Estimated by a model fitted to DFT

{"formula": "cubic boron nitride", "case": "Zn replacing B neighboring interstitial Cl", "xc": "ML-estimated HSE", "binding energy (positive if they attract) (Zn_B(-1) + Cl_i(0) → Zn_B–Cl_i(-1)) [eV]": 0.74}